Machine-learning estimates, not calculations

Formula; Symmetry; Case; Functional; Remark; Result
2H-moly disulfide; -; fluorine–oxygen complex (F_S–O_i); estimated DFT-HSE06; -; complex binding energy (> 0 is attractive) for n-type limit, E_F = E_c 0.65 eV
zinc-blende Si0.5Ge0.5; -; phosphorus–sodium complex (P_Ge–Na_i), ordered alloy phase; ML-estimated DFT-HSE06; -; complex binding energy (> 0 is attractive) for (P_Ge-Na_i) (q = +2) formed from P_Ge (q = +1) + Na_i (q = +1) -0.41 eV
GaSb (gallium(III) antimonide); -; Pd_i diffusion, singly positive; ML-estimated DFT-r2SCAN; -; migration barrier 0.25 eV
4H-carborundum; -; phosphorus–titanium complex (P_C–Ti_C); ML-predicted DFT-HSE06; shallow levels aren't counted; (+/0) donor level above the valence band 2.7 eV
corundum aluminum(III) oxide; -; Se_i diffusion, doubly negative; surrogate DFT-HSE06; -; migration barrier 1.9 eV
InGaZnO4; P2/m; Mg on Ga's site next to interstitial F, an ordered alloy; ML-estimated DFT-HSE06; shallow levels aren't counted; (−/2−) double acceptor level below the conduction band 1.53 eV
GaAs (gallium monoarsenide); -; diffusion of the O_As-V_As complex, doubly negative; ML-predicted DFT-r2SCAN; -; migration barrier 2.68 eV
Ge (germanium); -; barium–silicon complex (Ba_Ge–Si_Ge); surrogate DFT-HSE06; shallow levels aren't counted; (2+/+) double donor level above the valence band 0 eV
bixbyite diindium trioxide; #206; sulfur–titanium complex (S_O–Ti_In); ML-estimated DFT-HSE06; -; complex binding energy (> 0 is attractive) for neutral defects 0.05 eV
Si (elemental silicon); -; fluorine–potassium complex (F_i–K_i); ML-DFT-HSE06; shallow levels aren't counted; (2+/0) transition level above the valence band 0.34 eV
rutile (titanium(IV) oxide); -; gallium–copper complex (Ga_Ti–Cu_i); surrogate DFT-HSE06; -; complex binding energy (> 0 is attractive) for (Ga_Ti-Cu_i) (q = 0) formed from Ga_Ti (q = -1) + Cu_i (q = +1) 0.25 eV
CuAu-type In0.5Ga0.5As; -; potassium–sulfur complex (K_Ga–S_As), ordered alloy phase; ML-DFT-HSE06; shallow levels aren't counted; (+/0) donor level above the valence band 0.05 eV
AlN (aluminium nitride); -; tungsten–sodium complex (W_Al–Na_i); ML-predicted DFT-HSE06; -; complex binding energy (> 0 is attractive) for (W_Al-Na_i) (q = +1) formed from W_Al (q = 0) + Na_i (q = +1) 0.44 eV
beta-Ga2O3; C2/m; K on Ga's site next to P on O's site; estimated DFT-HSE06; shallow levels aren't counted; (3+/+) transition level above the valence band 2.09 eV
monoclinic HfO2; P21/c; B on Hf's site next to Ca on Hf's site; estimated DFT-HSE06; -; complex binding energy (> 0 is attractive) for E_F = E_v + E_g/2 0.22 eV
bixbyite scandium sesquioxide; -; Cu_i diffusion, singly positive; ML-DFT-r2SCAN; -; migration barrier 0.83 eV